Surrogate-model predictions for real and hypothetical materials (not simulated directly).

At the ML-r²SCAN+rVV10 level, a (010)-oriented surface of In2AlAsP2 (P1, no. 1) shows a surface energy of 0.83 J/m2.

According to ML-r²SCAN+rVV10, P4/mcc TaTe4(100) on Pm-3m BaSnO3(100) (remark: this method failed a lab check) has a work of separation of 0.42 J/m².

According to ML-r²SCAN+rVV10, Tl(0001) on top of BeO(11−20) (remark: this method failed a lab check) has a work of separation of 0.35 J/m².

At the ML-DFT-r2SCAN level, crystalline Ti3AlC4 on a-HfO2, interfacial oxygen 4.5 nm⁻² (remark: a learned potential made the glass; this method failed a lab check) shows an effective work function of 3.63 eV.

At the ML-DFT-r2SCAN level, HgTa4O11 (mercury tantalum oxide) (Pm, no. 6) shows a bulk modulus of 157 GPa.

According to ML-r²SCAN+rVV10, Im-3m V(110) on I4/mmm Sr2ZnN2(001), fit 2 (remark: this method failed a lab check) has a work of separation of 1.84 J/m².

According to ML-r²SCAN+rVV10 with HSE06 band edges, Pb2ZrTiO6(110) [perovskite (100)] on top of YF3(010) has a valence offset (film less substrate) of 4.25 eV.

According to ML-DFT-r2SCAN, chromium in silver at 800 K has a free energy of segregation to grain boundaries of -0.03 eV.

At the ML-r²SCAN+rVV10 level, AgInSe2(110) on top of TiB(001), fit 3 (remark: this method failed a lab check) shows a work of separation of 2.38 J/m².

At the ML-HSE06 on a learned potential's paths level, O vacancy (V_O) diffusion in AgSb5O13 (Cmcm, no. 63) (ion charge: -2, path: the easiest) shows a migration barrier of 1.08 eV.

According to ML-DFT-HSE06, a N_O center in LaZnAsO (P4/nmm, no. 129) (remark: further charges may be stable) has a transition level above valence band (0/-1) of 0.00 eV.

At the ML-r²SCAN+rVV10 level, RuIn3(101) on top of ZnSe(110) (remark: this method failed a lab check) shows a work of separation of 0.95 J/m².

At the ML-r²SCAN+rVV10 with HSE06 band edges level, Cu(111)/single-layer SnS2 (remark: this method failed a lab check) shows an electron barrier of 0.25 eV.

According to ML-DFT-r2SCAN, intermetallic Ca2Pd9Hg (P4/mmm, no. 123) has a shear modulus of 35.0 GPa.

At the ML-r²SCAN+rVV10 level, amorphous 25.7In2O3–34.7ZnO–26.4SnO2–13.2Ga2O3 (mol%) (remark: a learned potential made the glass) shows a density of 6.30 g/cm³.

According to ML-r²SCAN+rVV10, Ca6Sb2Te3 (C2/m, no. 12) has a bulk modulus of 32.1 GPa.

According to ML-PBEsol+U, Nd2Ta2As3PO14 (Cc, no. 9) (remark: without LO-TO splitting) has a highest zone-center phonon of 1054 cm-1.

According to ML-RPBE, the (101) surface of LuNGa (Pnma) has an adsorption energy of OH by RPBE of -1.68 eV.

According to ML-DFT-PBEsol, Zr4Sc2AsN (R3m, no. 160) has a bulk modulus of 107 GPa.

According to ML-r²SCAN+rVV10, amorphous Y79Ta21 oxide (remark: a learned potential made the glass) has a density of 6.00 g/cm³.

At the ML-DFT-r2SCAN level, Pt2TlSb3 (platinum thallium antimonide) (Pm, no. 6) shows a bulk modulus of 93 GPa.

At the ML-r²SCAN with HSE06 band edges level, WGe2 in contact with AlGaAs2(001) (remark: this method failed a lab check) shows an electron barrier of 0.93 eV.

At the ML-r²SCAN+rVV10 with HSE06 band edges level, ScPt3(100)/AgInTe2(001) (remark: this method failed a lab check) shows an electron barrier of 0.46 eV.

At the ML-r²SCAN+rVV10 with HSE06 band edges level, NaBiO3(0001) on top of GeSe2(101) [P42/mnm] shows a valence offset (film less substrate) of -1.40 eV.

At the ML-DFT-r2SCAN level, La3In15Ni3Bi5 (I-43d) shows a formation energy of -0.32 eV/atom.

At the ML-DFT-r2SCAN level, Ba2SmNbO6 (barium samarium niobium oxide) (Fm-3m, no. 225) shows a shear modulus of 74 GPa.

According to ML-r²SCAN+rVV10, TiSe2(0001) on top of Rb2TeCl6(111) (remark: this method failed a lab check) has a work of separation of 0.24 J/m².

At the ML-DFT-r2SCAN level, ScPtAlSi (scandium platinum aluminum silicide) (Cmc21, no. 36) shows a plasma frequency of 3.66 eV.

At the ML-DFT-r2SCAN level, a (2-1-12)-oriented surface of ordered MgSi0.75Sn0.25P2 (P31m, no. 157) shows a surface energy of 0.77 J/m2.

According to ML-r²SCAN+U+rVV10, LuO(PO4) (P63/mcm) has a shear modulus of 33.4 GPa.

According to ML-DFT-HSE06, amorphous Sc55Se39Ti6 oxynitride with 27% N (remark: a learned potential made the glass) has an estimated gap with tail states of 3.43 eV.

At the ML-DFT-HSE06 level, CsVSO6 (Cc, no. 9) shows an estimated band gap of 3.40 eV.